- I₆Sb₂Sc₆Te (P-3m1): ML-r2SCAN shear modulus 11.1 GPa
- B₃Co₅FeLaNb₂ (P6/mmm): ML-r2SCAN shear modulus 111 GPa
- K2PrSbS4 (Cm), (001) surface: ML-r2SCAN+rVV10 surface energy 0.38 J/m2
- neodymium oxyselenide (Nd₂O₂Se) (P6₃/mmc), evaluated at temperature T = 300 K: ML-r2SCAN isotopically pure lattice thermal conductivity 13.3 W/(m K)
- a-Al₂O₃/Sr₃Ga interface: ML-r2SCAN (remark: a learned potential made the glass) unrelaxed work of separation 2.46 J/m²
- AgAlIn₄Se₈ (P-42m): ML-r2SCAN and r2SCAN+rVV10 electronic permittivity 6.96
- a-HfO₂/crystalline W₃HfC₄ interface, with 2 interfacial O atoms per nm²: ML-r2SCAN (remark: a learned potential made the glass; this method failed a lab check) effective work function 4.80 eV
- Cs2NaMnF6 (C2/m): ML-r2SCAN+U mean electron mass 17.9 m_e